Surrogate-model predictions

- Cu3Au-type PaIr₃(100) on orthorhombic chromium monoboride (111): ML-estimated r2SCAN+rVV10 work of separation W_sep 4.76 J m-2
- P6/mmm YCu5(11-21) on Fd-3m PrMg2(110): ML-estimated r2SCAN+rVV10 work of separation W_sep 2.46 J m-2